orthorhombic Ca6Ag5Si [Cmmm], (111) surface plane by an ML model of the study of adsorption in HSE06 (starting from r²SCAN's structures) => H adsorption energy (HSE06) -0.6 eV
cubic V6NiGa [Pm-3], (111) surface plane by ML-BEEF-vdW, on RPBE's structures => ΔE_ads of H* (DFT, BEEF-vdW) -0.9 eV
tetragonal Y2Sc10In3Au2 [P4/mbm], (001) surface plane by ML-RPBE => DFT-RPBE adsorption energy E_ads of H -0.9 eV
tetragonal SrLa2FeSe5 [I4/mcm], (112) surface plane by ML-RPBE => ΔE_ads(CO) at the RPBE level -0.5 eV
CaRh2Ir2 [Fddd], (111) surface by an ML model of the study of adsorption in HSE06 (starting from r²SCAN's structures) => HSE06 adsorption energy of H2O -0.9 eV
orthorhombic Ti4GeSi7 [I212121], (011) surface plane by ML-RPBE => ΔE_ads(CO) at the RPBE level -1.1 eV
orthorhombic AgSc3 [Imm2], (010) surface plane by ML-r2SCAN => O adsorption energy (r2SCAN) -3.9 eV
cubic Cu5Au24 [I-43m], (100) surface plane by ML-r2SCAN => H adsorption energy (r2SCAN) 0.0 eV
triclinic Nb7As6 [P-1], (110) surface plane by an ML model of the study of adsorption in HSE06+D4 (starting from r²SCAN's structures) => E_ads(S) from HSE06+D4 -1.7 eV
tetragonal Sc4Pd5Zn [P4/mmm], (110) surface plane by ML-RPBE => ΔE_ads(CO) at the RPBE level -1.1 eV
Zr3Te [I-4], (110) surface by ML-r2SCAN => H adsorption energy (r2SCAN) -1.1 eV
orthorhombic GdBiO3 [Pnma], (100) surface plane by ML-r2SCAN => DFT-r2SCAN NH3 adsorption energy -1.0 eV
PdIr2Ga2Al2 [P4mm], (001) surface by ML-RPBE => DFT-RPBE adsorption energy E_ads of H -0.2 eV
cubic Mg6Ni7Al16 [Fm-3m], (111) surface plane by an ML model of the study of adsorption in HSE06+D4 (starting from r²SCAN's structures) => E_ads(H) from HSE06+D4 -1.0 eV
CrBiB4 [Pmma], (001) surface by ML-BEEF-vdW, on RPBE's structures => ΔE_ads of O* (DFT, BEEF-vdW) 1.1 eV
monoclinic Yb3S4 [C2/m], (001) surface plane by ML-RPBE => DFT-RPBE adsorption energy E_ads of N 1.5 eV
trigonal MnNi2SbPt2 [P3m1], (0001) surface plane by an ML model of the study of adsorption in HSE06+D4 (starting from r²SCAN's structures) => E_ads(H) from HSE06+D4 -0.2 eV
cubic LiTlGe7 [P-43m], (331) surface plane by ML-r2SCAN => H adsorption energy (r2SCAN) -0.3 eV
tetragonal LiNi4Ge2 [P42/mnm], (111) surface plane by an ML model of the study of adsorption in HSE06+D4 (starting from r²SCAN's structures) => E_ads of NH3 (HSE06+D4) -1.2 eV
Ti15TcN8 [Imm2], (010) surface by ML-RPBE => DFT-RPBE adsorption energy E_ads of C 1.3 eV
hexagonal Ag3InSc2 [P6/mmm], (0001) surface plane by ML-r2SCAN => F adsorption energy (r2SCAN) -2.6 eV
orthorhombic Li2MgCl4 [Cmmm], (021) surface plane by ML-RPBE => ΔE_ads(OH) at the RPBE level 1.8 eV
monoclinic HoTi3CuSn2 [C2/m], (100) surface plane by ML-RPBE => DFT-RPBE adsorption energy E_ads of H -0.8 eV
monoclinic BaNiSi2O6 [C2/c], (110) surface plane by ML-r2SCAN => DFT-r2SCAN CO adsorption energy -0.5 eV
tetragonal Ba2Au3PtTl2Sn2 [P-4m2], (112) surface plane by ML-BEEF-vdW, on RPBE's structures => ΔE_ads of O* (DFT, BEEF-vdW) 0.2 eV
monoclinic V6Si5 [C2/m], (023) surface plane by an ML model of the study of adsorption in HSE06+D4 (starting from r²SCAN's structures) => E_ads of NH3 (HSE06+D4) -1.5 eV
monoclinic Ni2SnS2Se [P21], (001) surface plane by ML-RPBE => ΔE_ads(CO) at the RPBE level -0.5 eV
tetragonal CaNi2Sb2 [I4/mmm], (103) surface plane by ML-r2SCAN => F adsorption energy (r2SCAN) -1.4 eV
monoclinic Rb4IrO4 [C2/m], (20-1) surface plane by ML-r2SCAN => DFT-r2SCAN OH adsorption energy -0.4 eV
rhombohedral TlScTe2 [R-3m], (0001) surface plane by ML-RPBE => DFT-RPBE adsorption energy E_ads of H 1.2 eV
monoclinic HfTiSiNi3 [Pm], (100) surface plane by an ML model of the study of adsorption in HSE06+D4 (starting from r²SCAN's structures) => E_ads(H) from HSE06+D4 -1.1 eV
hexagonal Mn3Co [P63/mmc], (0001) surface plane by ML-RPBE => DFT-RPBE adsorption energy E_ads of N -1.0 eV